According to ML-DFT (r2SCAN), a-C-Si (4 at.% Si, balance C, ρ = 3.483 g/cm³) (remark: a learned potential made the glass) has a static dielectric constant ε0 of 11. According to ML-DFT (r2SCAN), amorphous Mo42Ta32V26 oxide (remark: a learned potential made the glass) has a static dielectric constant ε0 of 16. At the ML-DFT (r2SCAN) level, amorphous silicon zirconium oxynitride (Zr/(Si+Zr) = 0.31, N/(N+O) = 0.25) (remark: a learned potential made the glass) shows a static dielectric constant ε0 of 9. According to ML-DFT (r2SCAN), amorphous Zr84Mg16 oxide (remark: a learned potential made the glass) has a static dielectric constant ε0 of 23. According to ML-DFT (r2SCAN), a-W0.71Pb0.29O2.42 (remark: a learned potential made the glass) has a static dielectric constant ε0 of 14. According to ML-DFT (r2SCAN), amorphous Ta88Sr12 oxide (remark: a learned potential made the glass) has a static dielectric constant ε0 of 18. According to ML-DFT (r2SCAN), a-Si0.5Zn0.38In0.12O1.56 (remark: a learned potential made the glass) has a static dielectric constant ε0 of 8. At the ML-DFT (r2SCAN) level, amorphous Al91P9 oxide (remark: a learned potential made the glass) shows a static dielectric constant ε0 of 8. At the ML-DFT (r2SCAN) level, amorphous Al59Ta37Ti4 oxide (remark: a learned potential made the glass) shows a static dielectric constant ε0 of 12. According to ML-DFT (r2SCAN), a-Al0.8Zr0.13Ti0.05Hf0.02O1.6 (remark: a learned potential made the glass) has a static dielectric constant ε0 of 11. At the ML-DFT (r2SCAN) level, a-Zr0.67Ti0.26Si0.07O2 (remark: a learned potential made the glass) shows a static dielectric constant ε0 of 23. According to ML-DFT (r2SCAN), amorphous Sr46Hf43Ti11 oxide (remark: a learned potential made the glass) has a static dielectric constant ε0 of 15. At the ML-DFT (r2SCAN) level, a-Si0.67Ti0.18Ca0.08Nb0.07O1.96 (remark: a learned potential made the glass) shows a static dielectric constant ε0 of 6.8. At the ML-DFT (r2SCAN) level, amorphous Si90Ca6B4 oxynitride with 79% N (remark: a learned potential made the glass) shows a static dielectric constant ε0 of 8. At the ML-DFT (r2SCAN) level, amorphous Si83Zr17 oxynitride with 60% N (remark: a learned potential made the glass) shows a static dielectric constant ε0 of 9. At the ML-DFT (r2SCAN) level, a-Se-W (20 at.% W, balance Se) (remark: a learned potential made the glass) shows a static dielectric constant ε0 of 10.